Estimates, from a fitted model

Columns: ML-estimated hardness [GPa]; ML-estimated highest phonon frequency ω_max [meV]; ML-estimated formation energy [eV/atom]; ML-estimated volume per atom [Å³/atom]; ML-estimated melting temperature T_m [K]
Sr0.97Eu0.03P2Ru2 (#139) = 5.7 51.4 -0.95 18.0 1789
Fe2Cu7 = 2.9 32.2 0.08 12.0 1171
K2Si29 = 7.9 66.1 -0.04 19.9 1292
Mo2AlGa2 = 5.4 48.4 -0.24 15.1 1576
EuGdAgS3 = 1.8 33.5 -1.84 23 1549
SnBMo = 8 76.5 -0.23 14.4 1741
Gd3CoO2 (#62) = 6.1 44.7 -2.13 17.9 1834
MgSi2 = 5.0 51.1 -0.03 20 1116
Ce4In21Ni10 = 3.9 27.8 -0.37 20 1231
HfZrTiNbC4 = 27 87.1 -0.96 11.8 3277
TmZrTa = 2.2 21.7 -0.05 23 1922
W0.44Mo0.56C = 23 85.9 -0.22 10.3 2998
SmSeI = 1.5 23.4 -1.93 35 1546
Mn2Zn = 4.5 33.0 -0.08 13.7 1348
F5Sn3 = 1.7 54.1 -2.19 18.8 530
ErZrTaTiFeC5 = 20 91.4 -0.68 11.6 2462
Co2VB4 (Immm) = 15 110 -0.48 8.0 1994
NdN4Ga = 11 155 -0.53 12.5 1322
Nb2AsB0.5C0.5 = 7.9 81.2 -0.77 14.2 2431
Sc3Ge5 = 4.1 34.2 -0.70 18.2 1369
Pd2.97Au0.03Pb = 2.1 24.1 -0.31 16.3 1373
Nb2Al0.3Sn0.7Ge = 7.7 46.9 -0.40 17.7 1777
Hf0.82Nb0.097Ta0.003Al1.08 = 6.0 49.7 -0.45 18.2 1872
SrZnGe = 3.0 26.8 -0.53 25 1314